Estimates, from a fitted model

Table. ML-estimated band gap [eV].
NaBi0.8Cr4.2Se8 | 0.65
Al1.02In1.96Ga1.02As4 | 1.21
AlBaSe4 | 2.29
In0.4Al3.6SiS4 | 2.47
CaLi2O8Te2 | 4.06
HfZnS3 | 2.29
Bi0.19As1.81Se2.73S0.27 | 1.52
Na0.76Cu0.24In5S8 | 1.93
FeLiSe2 | 0.64
Y3InS6 | 2.25
CsLuSe3Zn | 2.56
CeK2O15Se6 | 3.15
CsZn4Ga5Te12 | 1.72
CaSnAs2 | 0.82
CdCr4MnS8 | 1.45
Br11H2Rh3 | 1.78
Ge0.81Sn0.19 | 0.44
Na4BaSe3 | 3.02
RbTi2ErO6 | 3.31
R-3c Cs4SnI6 | 3.05
Al2CuSe4 | 1.75
CdHfO3 | 4.22
Ba2O8Pt3 | 1.71
Pd0.03Ru0.97S1.95 | 1.32